Estimates for ideal, clean interfaces

{"formula": "tetragonal Ta2B(101) on a tetragonal NbP(001) substrate", "xc": "ML-predicted r²SCAN+rVV10", "ideal work of separation [J m-2]": 4.61}
{"formula": "Fm-3m K2O(111) on P4/nmm SnO(001)", "xc": "ML-predicted r²SCAN+rVV10", "ideal work of separation [J m-2]": 0.23}
{"formula": "SiO2(001) (P41212) on a hexagonal SrIn2P2(0001) substrate", "xc": "ML-predicted r²SCAN+rVV10", "ideal work of separation [J m-2]": 1.51}
{"formula": "Mn5Si3-type Y5Si3(10-10) on a tetragonal CuInS2(103) substrate", "xc": "ML-predicted r²SCAN+rVV10", "remark": "this method failed a lab check: work of separation", "ideal work of separation [J m-2]": 2.81}
{"formula": "rhombohedral CaCO3(10-14) on an orthorhombic Na2PtO2(011) substrate", "xc": "ML-predicted r²SCAN+rVV10", "ideal work of separation [J m-2]": 0.79}
{"formula": "hcp Tl(0001) on a hexagonal SrAs(10-10) substrate", "xc": "ML-predicted r²SCAN+rVV10", "remark": "this method failed a lab check: work of separation", "ideal work of separation [J m-2]": 0.92}
{"formula": "I4/m Nb4N5(100) on P63/mmc PdTe(10-11)", "xc": "ML-predicted r²SCAN+rVV10", "ideal work of separation [J m-2]": 1.79}
{"formula": "Fm-3m SrS(100) on P42/m PdS(001)", "xc": "ML-predicted r²SCAN+rVV10", "ideal work of separation [J m-2]": 0.94}
{"formula": "rhombohedral Sr2NI(0001) on an α-BaCu2S2(101) substrate", "xc": "ML-predicted r²SCAN+rVV10", "ideal work of separation [J m-2]": 0.94}
{"formula": "P63/mmc MnAs(10-10) on I-42d CuInSe2(103)", "xc": "ML-predicted r²SCAN+rVV10", "remark": "this method failed a lab check: work of separation", "ideal work of separation [J m-2]": 1.08}
{"formula": "orthorhombic Pt2Ge3(100) on an orthorhombic HfSi(001) substrate", "xc": "ML-predicted r²SCAN+rVV10", "ideal work of separation [J m-2]": 2.98}
{"formula": "F-43m NiMnSb(110) on P42/mnm GeO2(110)", "xc": "ML-predicted r²SCAN+rVV10", "remark": "this method failed a lab check: work of separation", "ideal work of separation [J m-2]": 1.19}
{"formula": "tetragonal ScVO4(110) on a rhombohedral LiNbO3(11-20) substrate", "xc": "ML-predicted r²SCAN+rVV10", "ideal work of separation [J m-2]": 1.27}
{"formula": "cubic TiIr3(110) on an orthorhombic Sb2S3(101) substrate", "xc": "ML-predicted r²SCAN+rVV10", "remark": "this method failed a lab check: work of separation", "ideal work of separation [J m-2]": 2.84}
{"formula": "hexagonal WC(10-11) on an orthorhombic Rb2PtS2(011) substrate", "xc": "ML-predicted r²SCAN+rVV10", "remark": "this method failed a lab check: work of separation", "ideal work of separation [J m-2]": 0.9}
{"formula": "Fm-3m InTe(111) on Fm-3m ZrB12(100)", "xc": "ML-predicted r²SCAN+rVV10", "ideal work of separation [J m-2]": 1.58}
{"formula": "monoclinic TaSb2(001) on a fcc Ac(111) substrate", "xc": "ML-predicted r²SCAN+rVV10", "ideal work of separation [J m-2]": 2.21}
{"formula": "wolframite InNbO4(010) on a columbite CaNb2O6(010) substrate", "xc": "ML-predicted r²SCAN+rVV10", "ideal work of separation [J m-2]": 2.17}
{"formula": "rhombohedral La4Ti3O12(0001) on an orthorhombic BaCu2Se2(001) substrate", "xc": "ML-predicted r²SCAN+rVV10", "ideal work of separation [J m-2]": 0.9}
{"formula": "Fm-3m NiSi2(110) on R-3c Ni3C(10-14)", "xc": "ML-predicted r²SCAN+rVV10", "ideal work of separation [J m-2]": 3.81}
{"formula": "cubic V3Ge(110) on a rhombohedral AgInO2(01-12) substrate", "xc": "ML-predicted r²SCAN+rVV10", "remark": "this method failed a lab check: work of separation", "ideal work of separation [J m-2]": 3.5}
{"formula": "I-42d CdSnP2(100) on I4/mcm Ba3TiS5(001)", "xc": "ML-predicted r²SCAN+rVV10", "ideal work of separation [J m-2]": 0.87}
{"formula": "cubic LuS(100) on a bcc K(100) substrate", "xc": "ML-predicted r²SCAN+rVV10", "ideal work of separation [J m-2]": 0.3}
{"formula": "orthorhombic NbB(111) on a monoclinic Pt5Se4(001) substrate", "xc": "ML-predicted r²SCAN+rVV10", "ideal work of separation [J m-2]": 2.69}